Calculated results with some random noise added

Formula	Case	Functional	Remark	(1+/2+) CTL above the VBM [eV]
monoclinic HfO2	substitutional magnesium on the hafnium site next to substitutional yttrium on the hafnium site (MgHf–YHf)	approximate HSE06 hybrid DFT	the host may rearrange around Mg_Hf–Y_Hf(+2); the host may rearrange around Mg_Hf–Y_Hf(+1)	0.71